Estimates, from a fitted model

Columns: ML-estimated bulk modulus B [gigapascals]; ML-estimated hardness [GPa]; ML-estimated coefficient of thermal conductivity [W/(m K)]; ML-estimated Debye temperature [K]; ML-estimated shear modulus [GPa]
Cr3Ni2N, 226 9.1 5.3 507 111
Ta0.005Ir0.995, 351 1.67 148 416 221
Au0.5Pd0.5Te2, 52 1.73 1.64 185 23.3
Si2.4Ge0.6Mo5, 239 11.4 13.8 536 120
GdEuSi4As7, 58 4.90 2.54 275 33.0
Cu1.9Cd0.1Mn2O7, 126 7.8 3.69 477 61
Al12Dy, 79 3.21 43.3 435 42.8
Ti0.7Si0.3P2O7, 51 7.7 3.53 538 44.8